Surrogate-model predictions

{"compound": "P-3m1 Ni2In3(0001) on Pnma GeSe(001)", "method": "ML-predicted r2SCAN+rVV10", "remark": "this method failed a lab check: work of separation", "work of separation per unit area [J/m2]": 1.04}
{"compound": "Mn₂Au (001)/Cs₂ZrCl₆ (100) interface", "method": "ML-predicted r2SCAN+rVV10", "remark": "this method failed a lab check: work of separation", "work of separation per unit area [J/m2]": 0.2}